Calculated results with some random noise added

Task: estimate the approximate HSE06 result for a single Mo vacancy and O at a site normally held by S on neighbouring sites in bulk 2H-MoS2.
Answer: ε(-1/-2) − E_V 0.82 eV

Q: What does approximate HSE06 give for one F atom in place of a host O atom directly beside one Al atom in place of a host Zr atom in monoclinic ZrO2?
A: The +1/0 level relative to the VBM is 0.05 eV.

Q: What does approximate HSE06 give for a carbon atom occupying an oxygen site in polar orthorhombic HfO2?
A: The thermodynamic -1/-2 level above the valence band is 3.18 eV.

Q: What does approximate HSE06 give for Mg on Hf's site next to Mg on Hf's site in HfZrO4 (Pc) (an ordered alloy) (remark: the host may rearrange around Mg_Hf–Mg_Hf(0); the host may rearrange around Mg_Hf–Mg_Hf(-2))?
A: The position of the 0/-2 level above the VBM is 1.37 eV.

Q: What does approximate HSE06 give for the Si_In-Zn_In pair in bixbyite In2O3?
A: The transition level for +1/0 relative to the VBM is 0.94 eV.

Q: What does approximate HSE06 give for a vacancy on the O sublattice with Zr on the Ga sublattice as its nearest neighbour in β-Ga2O3?
A: The thermodynamic charge transition level (+1/0) from the valence band is 5.42 eV.

Q: What does approximate HSE06 give for Si on B's site next to a vacancy of N in bulk hexagonal BN?
A: The transition level above valence band (-1/-2) is 5.42 eV.

Q: What does approximate HSE06 give for Y in place of one Al atom in α-Al2O3?
A: The transition level above valence band (+1/0) is 0.25 eV.

Q: What does approximate HSE06 give for C on N's site next to Mg on Al's site in wurtzite AlN?
A: The (0/-1) level measured from the valence band maximum is 1.51 eV.

Q: What does approximate HSE06 give for the N_Te-P_Te complex in ZnTe (F-43m) (remark: the host may rearrange around N_Te–P_Te(+2))?
A: The ε(+2/-2) referenced to the valence band edge is 0.64 eV.

Q: What does approximate HSE06 give for Ti on Hf's site next to a vacancy of O in HfSiO4 (I41/amd)?
A: The thermodynamic charge transition level (+1/0) from the valence band is 4 eV.

Task: estimate the approximate HSE06 result for a nearest-neighbor pair of a missing titanium atom and the oxygen vacancy in tetragonal SrTiO3 (remark: sensitive to the host's soft mode; the perfect host can distort, which the reference lacks; the host may rearrange around v_O–v_Ti(+1)).
Answer: +1/-2 thermodynamic level (from VBM) 1.26 eV

Q: What does approximate HSE06 give for the H interstitial with the H_i defect as its nearest neighbour in rock-salt MgO?
A: The energy of the 0/-2 transition above the valence band top is 5.99 eV.

Task: estimate the approximate HSE06 result for a nearest-neighbor pair of an oxygen vacancy and a vacancy on the oxygen site in litharge-type SnO.
Answer: +2/0 level relative to the VBM 0.19 eV

Task: estimate the approximate HSE06 result for a complex of substitutional Sn on the Si sublattice and a Cu_i interstitial in silicon.
Answer: (+1/0) level measured from the valence band maximum 1.08 eV

Task: estimate the approximate HSE06 result for Be on the Si sublattice and a single O interstitial side by side in 4H-SiC (remark: Be_Si–O_i can rearrange into a lower defect).
Answer: transition level above valence band (0/-1) 1.28 eV

Task: estimate the approximate HSE06 result for P on In's site in zinc-blende InP (F-43m).
Answer: (+2/+1) level measured from the valence band maximum 1.19 eV

Q: What does approximate HSE06 give for the Se vacancy next to Cl occupying one Se site in bulk 2H-WSe2?
A: The thermodynamic +1/0 level above the valence band is -0.06 eV.

Task: estimate the approximate HSE06 result for a nearest-neighbor pair of phosphorus replacing a carbon atom and magnesium substituting for carbon in diamond (C).
Answer: +1/0 level, VBM-referenced 1.85 eV

Task: estimate the approximate HSE06 result for Al at a Ga site paired with a Li atom occupying a Ga site in wurtzite GaN.
Answer: location of ε(-1/-2) above the valence band edge 1.23 eV

Q: What does approximate HSE06 give for a complex of the Sn-on-Zn substitution and substitutional Sn on the Zn site at nearest-neighbour separation in wurtzite ZnO (remark: Sn_Zn–Sn_Zn(+4) may not be converged)?
A: The +4/+2 level relative to the VBM is 1.6 eV.

Q: What does approximate HSE06 give for interstitial H paired with interstitial H at nearest-neighbour distance in hexagonal La2O3?
A: The 0/-2 charge-state transition energy above the VBM is 3.66 eV.

Task: estimate the approximate HSE06 result for a nearest-neighbor pair of a fluorine atom at an interstitial site and substitutional tungsten on the indium sublattice in crystalline InGaZnO4, with Ga and Zn ordered in rows.
Answer: +2/+1 charge-state transition energy above the VBM 1.98 eV

Task: estimate the approximate HSE06 result for the V_Ge-H_i complex in alpha-quartz GeO2 (P3121) (remark: v_Ge–H_i(-3) may not be converged; v_Ge–H_i can rearrange into a lower defect).
Answer: thermodynamic -1/-3 level above the valence band 4.27 eV

Q: What does approximate HSE06 give for one La atom in place of a host Ca atom immediately neighbouring a single Na atom replacing Ca in CaF2 (Fm-3m)?
A: The position of the 0/-1 level above the VBM is 8.77 eV.

Task: estimate the approximate HSE06 result for a complex of N at a P site and Si replacing a Ga atom in zinc-blende GaP.
Answer: +1/0 level relative to the VBM 1.86 eV

Q: What does approximate HSE06 give for As on Ga's site next to Sn on Ga's site in zinc-blende GaAs?
A: The transition level above valence band (+1/0) is 0.77 eV.